Output of a DFT surrogate for real and hypothetical materials (not calculations).

Compound & Symmetry & Case & Functional & Remark & Defect's formation energy in mid-gap, under the growth that favours it [eV] \\
\hline
Sr$_{6}$MgGe$_{3}$O$_{11}$ & Imma & interstitial P (P$_\text{i}$) & an ML model of the study of a defect (r2SCAN+rVV10, against HSE06's band edges) & further charges may be stable & 4.47 \\